amorphous La56Te29Ga9Y6 oxide / ML-r2SCAN with HSE06's shift (remark: a learned potential made the glass; this method failed a lab check) / predicted Tauc-plot optical bandgap 3.87 eV
a-Ta₁₇.₉Hf₉.₄Zr₃O₆₉.₇ / ML-r2SCAN with HSE06's shift (remark: a learned potential made the glass; this method failed a lab check) / predicted Tauc-plot optical bandgap 4.77 eV
amorphous germanium-arsenic-selenium-sulfur (26 at.% Ge, 25 at.% As, 32 at.% Se and 17 at.% S) / ML-r2SCAN with HSE06's shift (remark: a learned potential made the glass; this method failed a lab check) / predicted Tauc-plot optical bandgap 1.37 eV
amorphous Zr61La25Mg14 oxide / ML-r2SCAN with HSE06's shift (remark: a learned potential made the glass; this method failed a lab check) / predicted Tauc-plot optical bandgap 5.25 eV
amorphous Hf81Zr7Ta8La4 oxide / ML-r2SCAN with HSE06's shift (remark: a learned potential made the glass; this method failed a lab check) / predicted Tauc-plot optical bandgap 5.16 eV
a-Si₂₂.₆Al₆.₇P₄.₄O₆₆.₃ / ML-r2SCAN with HSE06's shift (remark: a learned potential made the glass; this method failed a lab check) / predicted Tauc-plot optical bandgap 7.23 eV
a-Ti₂₅.₁Lu₁₈.₉O₁₀.₆N₄₅.₃ / ML-r2SCAN with HSE06's shift (remark: a learned potential made the glass; this method failed a lab check) / predicted Tauc-plot optical bandgap 2.84 eV
amorphous Fe74B26 oxide / ML-r2SCAN with HSE06's shift (remark: a learned potential made the glass; this method failed a lab check) / predicted Tauc-plot optical bandgap 3.96 eV
a-Si₂₂.₂₂B₁₂.₉K₀.₇₂O₆₄.₁₆ / ML-r2SCAN with HSE06's shift (remark: a learned potential made the glass; this method failed a lab check) / predicted Tauc-plot optical bandgap 8.15 eV
amorphous selenium-sulfur (84 at.% Se and 16 at.% S) / ML-r2SCAN with HSE06's shift (remark: a learned potential made the glass; this method failed a lab check) / predicted Tauc-plot optical bandgap 1.56 eV
a-La₂₉.₅Ti₅.₈Y₃.₅O₆₁.₂ / ML-r2SCAN with HSE06's shift (remark: a learned potential made the glass; this method failed a lab check) / predicted Tauc-plot optical bandgap 4.69 eV
a-Ta₁₁.₉Hf₈Zr₇.₄Al₄.₈O₆₇.₈ / ML-r2SCAN with HSE06's shift (remark: a learned potential made the glass; this method failed a lab check) / predicted Tauc-plot optical bandgap 4.90 eV
a-Si₂₉.₆Sc₄.₂La₄.₂O₄₂.₈N₁₉.₂ / ML-r2SCAN with HSE06's shift (remark: a learned potential made the glass; this method failed a lab check) / predicted Tauc-plot optical bandgap 5.00 eV
a-Ge₁₀.₄Si₉B₇.₄P₆.₇O₆₆.₆ / ML-r2SCAN with HSE06's shift (remark: a learned potential made the glass; this method failed a lab check) / predicted Tauc-plot optical bandgap 5.77 eV
a-Al₂₅.₉Hf₁₁.₅Si₅.₁O₂₈.₈N₂₈.₈ / ML-r2SCAN with HSE06's shift (remark: a learned potential made the glass; this method failed a lab check) / predicted Tauc-plot optical bandgap 4.04 eV
a-La₁₅.₄Bi₁₂.₂Mg₈.₁Si₄.₉O₅₉.₃ / ML-r2SCAN with HSE06's shift (remark: a learned potential made the glass; this method failed a lab check) / predicted Tauc-plot optical bandgap 3.62 eV